an ML model of a dielectric-dependent hybrid + spin-orbit coupling predicts that BaGeO3/BaSn0.5Ge0.5O3 on GdScO3(001) (remark: this method failed a lab check) has a conduction band offset ΔE_c (positive if lower in BaGeO3) of 0.00 eV. ML-r2SCAN with HSE06 band edges predicts that Sr on Ag's site in AgCu2SbS4 in I-42m (in the growth that favours it most) (remark: further charges may be stable) has a formation energy (E_F = E_g/2) of 1.47 eV.